Machine-learning estimates for materials that may not exist (not first-principles results):

Q: What does ML-r²SCAN+rVV10 with HSE06 band edges give for 1L-α-In2Se3 (tetrahedral In down) supported on TiN(100) (remark: this method failed a lab check)?
A: The barrier height ΦBn is -0.11 eV.

Task: estimate the ML-r²SCAN+rVV10 with HSE06 band edges result for monolayer Bi2Te3 on NiAl(110) (remark: this method failed a lab check).
Answer: barrier height ΦBn -0.73 eV

Q: What does ML-r²SCAN+rVV10 with HSE06 band edges give for 1L-ZrSe2 supported on Ir(100) (remark: this method failed a lab check)?
A: The barrier height ΦBn is 0.50 eV.

Q: What does ML-r²SCAN+rVV10 with HSE06 band edges give for 1L-SnS2 supported on As(01-12) (remark: this method failed a lab check)?
A: The barrier height ΦBn is 0.22 eV.

Task: estimate the ML-r²SCAN+rVV10 with HSE06 band edges result for 1L-ZrSe2 supported on Y(0001) (remark: this method failed a lab check).
Answer: barrier height ΦBn 0.27 eV

Q: What does ML-r²SCAN+rVV10 with HSE06 band edges give for 1L-PbI2 supported on VS2 (remark: this method failed a lab check)?
A: The barrier height ΦBn is 1.37 eV.

Q: What does ML-r²SCAN+rVV10 with HSE06 band edges give for 1L-SnSe supported on Cu(110) (remark: this method failed a lab check)?
A: The barrier height ΦBn is 0.56 eV.

Task: estimate the ML-r²SCAN+rVV10 with HSE06 band edges result for 1L-MoSe2 supported on CoSi2(111) (remark: this method failed a lab check).
Answer: barrier height ΦBn 1.23 eV